Estimated by a model fitted to DFT

According to estimated HSE06, O on Si's site next to interstitial O in silicon (remark: shallow levels aren't counted) has a +2/+1 thermodynamic level below the CBM of 0.98 eV.